ML-r2SCAN meta-GGA gives AgZnAlO3 (P1) a predicted band-gap energy (incl. SOC) of 1.11 eV.